Surrogate-model predictions

formula; symmetry; system; method; binding energy (positive if they attract) (between neutral defects) [eV]
wurtzite GaN; P63mc; nearest-neighbour configuration of Be at an interstitial site and W on the Ga sublattice; ML-predicted HSE06; 1.16